Estimates from a network trained on simulations for known or invented materials (not calculations)

ML-r²SCAN+rVV10 run on amorphous Hf60La40 oxynitride with 16% N (remark: a learned potential made the glass) finished: mass density (ρ) = 8.11 g/cm3